ML estimates for materials that may not exist

Formula	Space group	Method	Remark	Result
CoCrMnO₄	Imma, orthorhombic	ML-r2SCAN+U and HSE06	-	ε∞ 4.73
HgMgTe (68.75% Hg)/CdMgTe (75% Cd) heterostructure, strained to CdTe (001)	-	ML-HSE06 + spin-orbit coupling	this method failed a lab check	valence band lineup (Hg₀.₆₈₇₅Mg₀.₃₁₂₅Te measured from Cd₀.₇₅Mg₀.₂₅Te) 0.32 eV